Estimated by a model fitted to DFT

ML-r2SCAN+rVV10 gives the trigonal Zr5Te6(10-10)/tetragonal MnPd(110) interface a work of separation (WoS) of 1.9 J m-2.
ML-r2SCAN+rVV10 gives the orthorhombic Nb2B3(010)/hexagonal C(0001) interface a work of separation (WoS) of 1.3 J m-2.